Estimated by a model fitted to DFT

[ML-predicted r2SCAN+rVV10] fcc Rh (100) with a fcc Ag (111) overlayer: interfacial work of separation = 3.29 J m-2
[ML-predicted r2SCAN+rVV10] tetragonal PbClF (001) with a trigonal La2O3 (0001) overlayer: interfacial work of separation = 0.43 J m-2
[ML-predicted r2SCAN+rVV10] pyrite-type PdSb2 (110) with a cubic HfN (100) overlayer: interfacial work of separation = 1.96 J m-2
[ML-predicted r2SCAN+rVV10] P4132 Nb3Al2C(100) on Ibam Ba2ZnSb2(010) (remark: this method failed a lab check: work of separation): interfacial work of separation = 1.65 J m-2